Estimates, from a fitted model

# ML-estimated Young's modulus [GPa]; ML-estimated incompressibility [GPa]
Mn0.2Rh1.8P is 200 210
C0.99Pd0.01 is 927 380
Hf1 Ti2 is 116 100
In0.07Cu2Ge0.93Se3 is 56 48
Ta0.33Fe0.335Sn0.2345Ga0.1005 is 204 170
C2 O2 Y1 is 94 90
Al0.8Co5.688Fe0.632W0.88 is 274 220
Ta5Sn2.4Ge0.6 is 201 180
Al1.924Ti1.02In0.05Si0.006 is 192 110
CrAl2 is 161 110
Rh1 Sb1 Sc1 is 145 120
Mn6Si5 is 266 160
Eu2Gd2Lu2Si6O21 is 166 140
Ga1 H9 N2 O2 [Cc] is 25.6 17
Co1 Cr1 Rh1 is 286 210
Ba1 Hg3 is 38.7 33
O8 Pt5 is 199 250
C2 Cu1 Nb3 is 247 210
FeSc [Pm-3m] is 113 100
As1 Fe1 Ti1 is 207 150
Nb2AgC is 154 170
NaSi0.61Ge0.39 is 31.2 25
samarium pyrogermanate is 154 140
SiC1.017Zn0.0141Ru0.0009 is 422 210
Ti0.36Ta0.387Nb0.043V0.21C is 498 280
La1.8Pr0.2O3 is 127 120
B4 Ni1 P2 [Immm] is 278 170
Hf1 Nb4 O1 Ti4 [Fm-3m] is 153 150
Si0.012O0.048Pd0.9Sn0.04 [Fd-3m] is 134 190
Zr0.1Nb0.9C is 478 290
Ti2Ga3SbO11 is 217 180
Nb0.04Zr0.96C0.97 is 400 220